Estimated by a model fitted to DFT

According to ML-predicted r2SCAN+rVV10, RuSe₂(100) [Pa3̄] covered by ZnAl₂Te₄(100) [I4̄] has a separation work of 0.63 J/m^2.

According to ML-predicted r2SCAN+rVV10, Bi₂O₃(010) [P2₁/c] covered by TaN(101̄1) [P6̄2m] (remark: this method failed a lab check: work of separation) has a separation work of 1.37 J/m^2.

At the ML-predicted r2SCAN+rVV10 level, Ca₂Si(001) [Pnma] covered by LiTa₃O₈(110) [C2/c] shows a separation work of 1.55 J/m^2.

According to ML-predicted r2SCAN+rVV10, LiH(100) [Fm3̄m] covered by Co₂FeAl(111) [Fm3̄m] (remark: this method failed a lab check: work of separation) has a separation work of 1.5 J/m^2.

According to ML-predicted r2SCAN+rVV10, SrH₂(011) [Pnma] covered by CoSn₂(100) [I4/mcm] (remark: this method failed a lab check: work of separation) has a separation work of 0.84 J/m^2.

According to ML-predicted r2SCAN+rVV10, BaO₂(001) [I4/mmm] covered by CdCN₂(011̄2) [R3̄m] has a separation work of 0.5 J/m^2.

At the ML-predicted r2SCAN+rVV10 level, ScPd₃(111) [Pm3̄m] covered by YSi₂(001) [I4₁/amd] shows a separation work of 3.03 J/m^2.

According to ML-predicted r2SCAN+rVV10, Re(101̄0) [P6₃/mmc] covered by Ir₃Si(110) [I4/mcm] has a separation work of 5.8 J/m^2.

According to ML-predicted r2SCAN+rVV10, Fm-3m LaBi(100) on Fd-3m TiW(100) [bcc (100)] has a separation work of 2.38 J/m^2.

At the ML-predicted r2SCAN+rVV10 level, PbBrF(001) [P4/nmm] covered by Yb(100) [Fm3̄m] (remark: this method failed a lab check: work of separation) shows a separation work of 0.54 J/m^2.

According to ML-predicted r2SCAN+rVV10, RbSmSe₂(101̄4) [R3̄m] covered by FeAl₃Si₂(110) [Pbcn] (remark: this method failed a lab check: work of separation) has a separation work of 0.93 J/m^2.

At the ML-predicted r2SCAN+rVV10 level, Nb(110) on TaSi2(10−11) (C40 structure) (remark: this method has passed no lab check, and failed one on pairs that react) shows an ideal work of separation (W_sep) of 4.01 J/m^2.

At the ML-predicted r2SCAN+rVV10 level, NbC(100) [Fm3̄m] covered by CoSi(100) [P2₁3] shows a separation work of 2.95 J/m^2.

At the ML-predicted r2SCAN+rVV10 level, Mo₃Ge(100) [Pm3̄n] covered by LiTl(110) [Pm3̄m] shows a separation work of 2.26 J/m^2.

At the ML-predicted r2SCAN+rVV10 level, Fe₂B(001) [I4/mcm] covered by Pt(100) [Fm3̄m] shows a separation work of 5.15 J/m^2.

According to ML-predicted r2SCAN+rVV10, CoAsS(010) [Pca2₁] covered by K(110) [Im3̄m] (remark: this method failed a lab check: work of separation) has a separation work of 0.98 J/m^2.